Learned estimates of DFT results for real and hypothetical materials.

With ML-HSE06 hybrid DFT, we obtain for an aluminum-on-zinc substitution in ZnGa2SiAs4 (I-42m) (remark: further charges may be stable) a (+/0) donor level above the valence band of 1.70 eV. Calculations on interstitial La in LaCuS2 (Pnma) with ML-r2SCAN with HSE06 band edges (remark: further charges may be stable) yield a (+/0) donor level above the valence band of 2.30 eV.